Estimates, from a fitted model

For each compound: ML-estimated fundamental gap [eV]; ML-estimated dielectric constant; ML-estimated nanoindentation hardness [HV]; ML-estimated Debye θ [K]
Pnma Sc2Mn0.1Pb0.9S4 is 1.6 29.2 290 304
Pmmn NiClN is 2.4 6.4 400 277
Ga0.8Al0.2H3 is 5.9 6.4 190 262
Zn2RhSCl5 is 2.3 6.8 190 215
KTiAs0.92P0.08O5 is 3.2 17.4 480 455
Sr2.71La0.29Sn0.79Bi2.21Se8 is 0.74 51 130 199
Al0.92Ga0.08S is 2.8 10.0 270 336
Pbcn Ir2Se3 is 0.9 20.0 599 291
P2_1/m Sr2SiO2Se2 is 3.6 10.3 340 271
NaFeCr2O8 is 1.5 10.4 450 376
In1.92Cu0.08Se2.9 is 1.5 13.6 190 183
Yb0.98Cr0.02Te is 1.7 12.8 170 188
NaTlSe2O7 is 3.9 9.8 190 243
Cr0.23Re0.77O2 is 0.63 20.0 1400 512
Ga2Mn2O7 is 2.0 15.8 1500 595
Ca0.6Pb1.4CBr2O3 is 3.9 21.9 130 193
Rb1.5K0.5Al2Sb3 is 1.1 13.3 200 184
Sm3NbO7 is 3.8 27.2 800 430
Sm3ZnCu9Se2S9 is 1.8 14.5 270 277
Ba2As0.9Bi1.1Se5 is 1.1 37.8 130 189
Cu0.1Li0.9GaO2 is 3.1 8.9 653 520
CoAl2PbO5 is 2.9 13.1 766 411
AsBiP2S6 is 1.8 21.6 140 213
B4Au2O9 is 2.7 5.7 1200 424
P4/nmm DyI0.1Br0.9O is 5.1 12.4 290 228
La0.4Y0.6H3 is 2.3 20.2 547 454
Rb4Cu9(CrS3)4 is 1.3 10.5 230 237
Ca4SiP4 is 1.7 14.6 504 403
CoLi2V2O7 is 2.0 9.8 543 485
ZrSe1.98Te0.02 is 1.1 39.9 170 219
P2OsCl10 is 2.7 4.07 120 147
LiGaSe4Hg2 is 1.4 15.2 130 182